Task: estimate the ML-r²SCAN+rVV10 result for a CaTiO₃(100) (Pnma)/AlSb(110) (F-43m) junction (remark: this method failed a lab check).
Answer: work of separation per unit area 1.0 J m⁻²

Task: estimate the ML-r²SCAN+rVV10 result for a SiO₂(001) (I-42d)/ZrSe₃(001) (P2₁/m) junction (remark: this method failed a lab check).
Answer: work of separation per unit area 0.5 J m⁻²

Task: estimate the ML-r²SCAN+rVV10 result for a Fe₃C(010) (Pnma)/BaCu₄S₃(010) (Cmcm) junction (remark: this method failed a lab check).
Answer: work of separation per unit area 1.8 J m⁻²

Q: What does ML-r²SCAN+rVV10 give for Pm-3m LaMg(110) on P4/nmm HfSiS(001) (remark: this method failed a lab check)?
A: The work of separation per unit area is 1.5 J m⁻².